{"formula": "C8H6BrN3O2", "sg": "C2/c", "case": "(20-1) surface", "xc": "an ML model of the study of adsorption in HSE06 (starting from r²SCAN's structures)", "adsorption energy of OH by HSE06 [eV]": 1.6}